Estimates, from a fitted model

# ML-estimated refractive index n; ML-estimated Debye temperature θ_D [K]
Li<sub>0.98</sub>Rb<sub>0.02</sub>FeS<sub>2</sub>O<sub>8</sub>, 1.7 456
P213 Li2Sr2Cr3O12, 1.9 367
Cl<sub>6</sub>H<sub>8</sub>N<sub>2</sub>Pd, 1.8 237
P2<sub>1</sub>2<sub>1</sub>2<sub>1</sub> O<sub>12</sub>Rb<sub>2</sub>S<sub>3</sub>Sr<sub>2</sub>, 1.6 305
Ba<sub>2</sub>CCl<sub>2</sub>O<sub>3</sub>, 1.7 238
O<sub>16</sub>S<sub>3</sub>Si<sub>2</sub>Zn<sub>3</sub>, 1.6 456
Cu<sub>2</sub>O<sub>12</sub>S<sub>3</sub>Tl<sub>2</sub>, 1.8 276
Ga<sub>2</sub>NdO<sub>6</sub>Sc, 2.0 515
R32 BBe<sub>2</sub>Cl<sub>2</sub>LiO<sub>3</sub>, 1.6 485
Zr<sub>0.8</sub>Y<sub>0.2</sub>O<sub>1.962</sub>, 2.1 548
Ag<sub>2</sub>S<sub>4</sub>Te, 2.8 162
CaGaInO<sub>4</sub>, 1.9 451
Br<sub>4</sub>H<sub>12</sub>N<sub>2</sub>NiS<sub>2</sub>, 1.8 231
Fe<sub>3</sub>Ga<sub>2</sub>O<sub>12</sub>Si<sub>3</sub>, 1.9 622
Al<sub>0.86</sub>Ga<sub>0.14</sub>N, 2.1 870
AgHg<sub>3</sub>NbO<sub>6</sub>, 2.4 184
NaB<sub>0.96</sub>Au<sub>0.04</sub>F<sub>4</sub>, 1.3 287
BiCl<sub>3</sub>S<sub>2</sub>Sn<sub>2</sub>, 2.7 175
CuRh2P2H6O12, 1.9 417
Gd2.95Nd0.05Sc1.994Cr0.006Ga3O12, 2.0 481
Nb<sub>0.69</sub>Ta<sub>0.31</sub>BO<sub>4</sub>, 2.3 738
Ca<sub>3</sub>Ga<sub>2</sub>O<sub>16</sub>S<sub>2</sub>Si<sub>3</sub>, 1.7 513
R3 H<sub>12</sub>MgO<sub>9</sub>Te, 1.6 368
dichlorine oxide (Cl<sub>2</sub>O), 1.9 158
CoCuNdO<sub>4</sub>, 2.7 417
RbIBr2, 1.8 108
Cs<sub>4</sub>O<sub>5</sub>Te, 1.8 176
InCdPN<sub>0.5</sub>O<sub>4.5</sub>, 1.8 376
AgAuI<sub>4</sub>, 2.8 118
Fm-3m CeO<sub>1.6</sub>Se<sub>0.4</sub>, 2.3 351
K<sub>2</sub>Mg<sub>2</sub>O<sub>12</sub>Te<sub>3</sub>, 1.8 410
Al<sub>3</sub>B<sub>4</sub>EuO<sub>12</sub>, 1.8 696